# Output of a DFT surrogate (not first-principles results)

Calculations on P63/mmc NiAs(10-11) on Pnma CsPbBr3(010) with ML-r2SCAN+rVV10 (remark: this method failed a lab check) yield a work of separation of 0.77 J/m².
Calculations on tetragonal Ti₄O₅ (100) on top of monoclinic Ga₂Se₃ (010) with ML-r2SCAN+rVV10 (remark: this method failed a lab check) yield a work of separation of 1.64 J/m².
Calculations on orthorhombic Sn₂S₃ (001) on top of cubic SrO (100) with ML-r2SCAN+rVV10 (remark: this method failed a lab check) yield a work of separation of 0.42 J/m².
With ML-r2SCAN+rVV10, we obtain for Pnnm NiSb2(010) on Fm-3m LiBr(100), fit 2 (remark: this method failed a lab check) a work of separation of 0.23 J/m².
With ML-r2SCAN+rVV10, we obtain for rhombohedral RbErO₂ (0001) on top of rhombohedral BaSnF₆ (10-10) (remark: this method failed a lab check) a work of separation of 0.39 J/m².
Calculations on cubic TaN (100) on top of tetragonal TbVO₄ (110) with ML-r2SCAN+rVV10 (remark: this method failed a lab check) yield a work of separation of 1.71 J/m².
With ML-r2SCAN+rVV10, we obtain for cubic ThRh₃ (100) on top of cubic TbN (100) (remark: this method failed a lab check) a work of separation of 2.62 J/m².
With ML-r2SCAN+rVV10, we obtain for tetragonal MoSi₂ (110) on top of tetragonal Ca₃BN₃ (110) (remark: this method failed a lab check) a work of separation of 1.44 J/m².
Calculations on monoclinic TaAs₂ (100) on top of cubic GaAs (110) with ML-r2SCAN+rVV10 (remark: this method failed a lab check) yield a work of separation of 1.31 J/m².
With ML-r2SCAN+rVV10, we obtain for orthorhombic BeO₂H₂ (001) on top of hexagonal Ta₂GaC (0001) (remark: this method failed a lab check) a work of separation of 2.00 J/m².
With ML-r2SCAN+rVV10, we obtain for I4/mmm Ba3In2O6(001) on I41/amd TiO2(112) (remark: this method failed a lab check) a work of separation of 0.90 J/m².
Calculations on cubic NbIr₃ (110) on top of monoclinic Ta₂Se₃ (10-1) with ML-r2SCAN+rVV10 (remark: this method failed a lab check) yield a work of separation of 1.98 J/m².
With ML-r2SCAN+rVV10, we obtain for Fm-3m BaTe(100) on Fd-3m SrPd2(111) (remark: this method failed a lab check) a work of separation of 0.98 J/m².
With ML-r2SCAN+rVV10, we obtain for Fm-3m Co(111) on P21/m HfSe3(001) (remark: this method failed a lab check) a work of separation of 1.38 J/m².
Calculations on rhombohedral Bi (01-12) on top of cubic MnSe (100) with ML-r2SCAN+rVV10 (remark: this method failed a lab check) yield a work of separation of 0.46 J/m².
Calculations on hexagonal BeO (11-20) on top of tetragonal CuInS₂ (110) with ML-r2SCAN+rVV10 (remark: this method failed a lab check) yield a work of separation of 0.42 J/m².
Calculations on hexagonal CdSe (0001)A on top of rhombohedral ZnGeO₃ (0001) with ML-r2SCAN+rVV10 (remark: this method failed a lab check) yield a work of separation of 0.74 J/m².
With ML-r2SCAN+rVV10, we obtain for hexagonal Ti₂GaN (0001) on top of rhombohedral ZnTiO₃ (0001) (remark: this method failed a lab check) a work of separation of 2.53 J/m².
Calculations on orthorhombic SiS₂ (100) on top of tetragonal SnO₂ (110) with ML-r2SCAN+rVV10 (remark: this method failed a lab check) yield a work of separation of 0.30 J/m².
Calculations on Im-3m Nb(110) on R32 Ni3S2(10-11), fit 2 with ML-r2SCAN+rVV10 (remark: this method failed a lab check) yield a work of separation of 3.34 J/m².
Calculations on cubic Au (100) on top of cubic GaP (110) with ML-r2SCAN+rVV10 (remark: this method failed a lab check) yield a work of separation of 1.47 J/m².
Calculations on orthorhombic CrSBr (001) on top of W (110) (Im-3m) with ML-r2SCAN+rVV10 (remark: this method failed a lab check) yield a work of separation of 0.93 J/m².
Calculations on cubic ScSe (100) on top of cubic GaP (110) with ML-r2SCAN+rVV10 (remark: this method failed a lab check) yield a work of separation of 1.00 J/m².
Calculations on monoclinic Ni₅Ge₃ (001) on top of trigonal Ho₂O₂Se (0001) with ML-r2SCAN+rVV10 (remark: this method failed a lab check) yield a work of separation of 1.43 J/m².
With ML-r2SCAN+rVV10, we obtain for cubic Ta (110) on top of cubic CrN (100) (remark: this method failed a lab check) a work of separation of 3.57 J/m².
With ML-r2SCAN+rVV10, we obtain for rhombohedral Ni₃Se₂ (10-11) on top of orthorhombic CaZrO₃ (010) (remark: this method failed a lab check) a work of separation of 0.90 J/m².
Calculations on hexagonal Ti (0001) on top of cubic CaO (100) with ML-r2SCAN+rVV10 (remark: this method failed a lab check) yield a work of separation of 1.33 J/m².
Calculations on cubic TbHg (111) on top of monoclinic BiVO₄ (010) with ML-r2SCAN+rVV10 (remark: this method failed a lab check) yield a work of separation of 2.64 J/m².
Calculations on I41/amd TiO2(112) on P42/mnm MoO2(101), fit 2 with ML-r2SCAN+rVV10 (remark: this method failed a lab check) yield a work of separation of 2.43 J/m².
With ML-r2SCAN+rVV10, we obtain for P21/m HfS3(001) on P-421m BaSe3(100) (remark: this method failed a lab check) a work of separation of 0.25 J/m².
With ML-r2SCAN+rVV10, we obtain for cubic NbN (100) on top of rhombohedral RbNdSe₂ (0001) (remark: this method failed a lab check) a work of separation of 0.24 J/m².
Calculations on hexagonal V₂AlC (10-10) on top of orthorhombic ZrSi₂ (010), fit 2 with ML-r2SCAN+rVV10 (remark: this method failed a lab check) yield a work of separation of 2.76 J/m².